According to ML-HSE06 on a learned potential's paths, migration of the Si interstitial in SiTeS4 in #12 (ion charge: 2, path: the easiest) has an Em of 0.86 eV.
According to ML-r²SCAN+rVV10 with HSE06 band edges, R-3m CuAlO2(01-12) covered by F-43m TiCoSb(100) has a VBO (TiCoSb relative to CuAlO2) of 1.30 eV.
At the ML-r²SCAN+rVV10 with HSE06 band edges level, I4/mmm TiAl3(101) on I-43d Bi4Ge3O12(100) (remark: this method failed a lab check) shows an n-type Schottky barrier height of 1.60 eV.
At the ML-r²SCAN+rVV10 level, Cs6Se2S in #139 shows a formation energy per atom of -1.26 eV per atom.